compound; space group; case; theory; remark; donor level (0/+1) above E_v [eV]
orthorhombic Ca2TiO4; Pnma, orthorhombic; point defect Nb_Ti; ML-r²SCAN with HSE06 band edges; further charges may be stable; 4.68
triclinic Sc2InPo3H3O12; P-1, triclinic; point defect Vac_H; ML-r²SCAN with HSE06 band edges; further charges may be stable; 0.78
Sr3In2P4; Pnnm; Ga on In's site; ML-HSE; further charges may be stable; 0.01
BaTe; Fm-3m; Y on Ba's site; ML-r²SCAN+rVV10 with HSE06 band edges; further charges may be stable; 2.30
orthorhombic Sr2Bi2O7; Imma, orthorhombic; point defect W_Bi; ML-DD-RSH-CAM; further charges may be stable; 2.56
SrCu2SnSe4; Ama2; Si on Cu's site; ML-HSE; further charges may be stable; 1.33
Be5Te3Se2; I-4m2; I on Te's site; ML-r²SCAN with HSE06 band edges; further charges may be stable; 2.49
CaSnO3; Pnma; Co on Ca's site; ML-HSE; further charges may be stable; 1.48
LiZnAs; F-43m; interstitial As; ML-DD-RSH-CAM; further charges may be stable; 0.61
orthorhombic PtO2; Pnnm, orthorhombic; point defect F_O; ML-HSE; further charges may be stable; 1.38
monoclinic Sr2CdO2I2; P21/c, monoclinic; point defect O_i; ML-HSE; further charges may be stable; 0.66
monoclinic K4GeO4; P21/m, monoclinic; point defect K_i; ML-DD-RSH-CAM; further charges may be stable; 7.09